Estimates from a network trained on simulations for real and hypothetical materials

We ran ML-r²SCAN on Pa2Ag6Y [P4/mmm] and found that its R(633 nm) is 63 %.
We ran ML-r²SCAN on Pt5SiH2 [I4/mcm] and found that its R(633 nm) is 56 %.
We ran ML-r²SCAN on HoNi2AsPd2 [R3m] and found that its R(633 nm) is 56 %.
We ran ML-r²SCAN on NiHf6Ge4Sb2 [Pm] and found that its R(633 nm) is 49 %.